Values estimated by a neural network (not first-principles results)

ML-r2SCAN run on Pd6Cu5Ru [Fmmm, orthorhombic] finished: plasma frequency = 3.90 eV
ML-r2SCAN+rVV10 with HSE06 band edges run on P63/mmc Re(10-10) on Cmc21 SrBi2Ta2O9(100) (remark: this method failed a lab check) finished: electron barrier = 0.91 eV
ML-r2SCAN+rVV10 run on Bi2GaTe4 [R-3m, rhombohedral] finished: bulk modulus = 33.5 GPa
ML-r2SCAN run on Nb6Ti2N5 [C2/m, monoclinic] finished: estimated band gap = 0.00 eV
ML-r2SCAN+rVV10 run on Ag3Sn2BTe6 [C2/m, monoclinic] finished: plasma frequency = 2.89 eV
ML-DD-RSH-CAM run on Na2CN2 (disodium cyanamide) [I4/mmm, tetragonal], missing N atom (remark: further charges may be stable) finished: transition level above valence band (0/-1) = 5.95 eV
an ML model of a dielectric-dependent hybrid + spin-orbit coupling run on β-Al1.5In0.25Ga0.25O3/β-Al0.5In0.25Ga1.25O3 heterojunction, coherently strained to (010)-oriented β-AlIn0.25Ga0.75O3 (remark: this method failed a lab check) finished: electron barrier from the first layer into the second = -0.75 eV
ML-r2SCAN+rVV10 run on TiRuS3 [Pm], (101) surface finished: ionization potential = 5.26 eV
ML-r2SCAN+rVV10 with HSE06 band edges run on monolayer InSe on Ni(100) (remark: this method failed a lab check) finished: electron barrier = 0.58 eV
ML-r2SCAN+rVV10 run on Ca4As2Se [I-42d, tetragonal], (100) face finished: ionization potential = 4.13 eV
ML-r2SCAN+rVV10 run on amorphous B26C46Si28 at 2.112 g/cm³ (remark: a learned potential made the glass) finished: formation energy = 0.37 eV/atom
ML-r2SCAN run on CaHg2Rh2 [P4/mbm, tetragonal] finished: bulk modulus = 103 GPa
ML-r2SCAN run on AgHfS2 [P3m1, trigonal] finished: estimated band gap = 0.00 eV
ML-r2SCAN+rVV10 with HSE06 band edges run on SrMg2Bi2(10-11) (P-3m1)/GaN(10-10) (P63mc) heterointerface finished: valence offset (film less substrate) = 2.41 eV
ML-HSE06 run on Ni8Pt2Ge [C2/m, monoclinic] finished: estimated band gap = 0.00 eV
ML-r2SCAN run on V11Ga20BiO48 [F222] finished: bulk modulus = 202 GPa
ML-r2SCAN with HSE06 band edges run on BaSi(PO4)2 [C2/m], Nb on Si's site (remark: further charges may be stable) finished: transition level above valence band (0/-1) = 5.24 eV
ML-r2SCAN+rVV10 run on ordered GaTe0.5Se0.5 [P-6m2, hexagonal] finished: shear modulus = 18.3 GPa
ML-r2SCAN+D3 run on a-Sb12Si17Se71 (remark: a learned potential made the glass) finished: formation energy = -0.25 eV/atom
ML-r2SCAN+rVV10 run on amorphous Hf41Mg34Lu25 oxide (remark: a learned potential made the glass) finished: formation energy = -3.52 eV/atom
ML-r2SCAN run on Ba2Pd2Mg3 [C2/m], neutral Mg vacancy, Mg-rich finished: formation energy = 1.16 eV
ML-r2SCAN run on CaP2 [C2/c, monoclinic] finished: bulk modulus = 51.3 GPa
ML-r2SCAN run on Ca3Au/Ga2AsP(110) metal-semiconductor junction finished: interface energy = -1.19 J/m²
ML-r2SCAN with HSE06 band edges run on MgTa2O6 (magnesium tantalate) [P42/mnm, tetragonal], W at the Ta position (remark: further charges may be stable) finished: transition level above valence band (0/-1) = 3.81 eV
ML-r2SCAN+rVV10 run on amorphous S53Ba40Si7 oxide (remark: a learned potential made the glass) finished: density = 4.05 g/cm³
ML-r2SCAN run on RbBi(SCN)4 [P21212, orthorhombic] finished: shear modulus = 7.3 GPa
ML-HSE06 run on a-Ga0.85Sc0.15O1.054N0.297 (remark: a learned potential made the glass) finished: estimated gap with tail states = 3.46 eV
ML-r2SCAN+rVV10 run on RbBiS2 [R-3m] finished: mean electron effective mass = 0.29 electron masses
ML-r2SCAN run on BeMg4O5 [Pnnm, orthorhombic] finished: estimated band gap = 5.90 eV
ML-r2SCAN run on NaZr2O2 [R-3m, rhombohedral], (02-21) face finished: work function = 2.75 eV
ML-r2SCAN run on Hf2In [Pnma, orthorhombic], (101) face finished: work function = 4.09 eV
ML-r2SCAN+U run on 12H-Na2Ba6Mn2Ru2O17 finished: shear modulus = 43.6 GPa